Approximate values: calculated results with some random noise added.

We report the approximate r²SCAN segregation energy relative to bulk germanium for Al in place of Ge or Si at the interface of Si0.5Ge0.5 on Ge(001) (0.78×10¹⁴ per cm²) (remark: the alloy is an ordered stand-in) as 0.0 eV.
Here the interfacial segregation energy relative to bulk Si0.75Ge0.25 for H as an interstitial at the interface of Si0.75Ge0.25 on Si(110) (1.19×10¹⁴ per cm²) (remark: the alloy is an ordered stand-in) is given by approximate r²SCAN as 0.00 eV.
Applied to In0.5Ga0.5As on InP(001) with H incorporated interstitially at the interface (1.43×10¹⁴ per cm²), approximate r²SCAN gives the interfacial segregation energy relative to bulk InP as -0.1 eV.
The interfacial segregation energy relative to bulk Al0.25Ga0.75As that approximate r²SCAN assigns to Al0.25Ga0.75As on GaAs(001) with H incorporated interstitially at the interface (1.56×10¹⁴ per cm²) is about 0.0 eV.
Based on approximate r²SCAN, the interfacial segregation energy relative to bulk Si0.5Ge0.5 for the Si0.5Ge0.5/Si(110) interface containing Li interstitials (0.6×10¹⁴ per cm²) (remark: the alloy is an ordered stand-in) is estimated at 0.06 eV.
The short answer is that the approximate HSE06 segregation energy relative to bulk silicon for the Ge/Si(110) heterojunction with Na incorporated interstitially at the interface (1.59×10¹⁴ per cm²) is about -0.35 eV.
Approximate HSE06 | Mg in place of Ge or Si at the interface of Ge on Si0.25Ge0.75(001) (1.59×10¹⁴ per cm²) (remark: the alloy is an ordered stand-in) | segregation energy relative to bulk germanium | 0.0 eV
